Estimates, from a fitted model

FePH₉O₃ has an ML-estimated Young's modulus E of 54 gigapascals.